Values estimated by a neural network (not simulated directly)

With ML-r2SCAN+rVV10, we obtain for LaInP2S6 (P21) a predicted direct band gap with SOC of 2.1 eV.